Estimates for ideal, clean interfaces

PdTe$_{2}$ (0001) (P$\bar{3}$m1) deposited on Ga (111) (Cmce) / estimated r2SCAN+rVV10 / work of separation 1.04 J/m2